Calculated results with some random noise added

| crystal | symmetry | case | functional | remark | result |
|---|---|---|---|---|---|
| tetragonal SrTiO3 | I4/mcm | La dopant on a Sr site adjacent to a Mg dopant on a Ti site | approximate DFT-HSE06 | sensitive to the host's soft mode; the perfect host can distort, which the reference lacks | E_bind (energy released on pairing) for Fermi energy at mid-gap -0.05 eV |
| monoclinic ZrO2 | - | Nb dopant on a Zr site adjacent to a Sc dopant on a Zr site | approximate DFT-HSE06 | - | E_bind (energy released on pairing) for neutral defects 3.65 eV |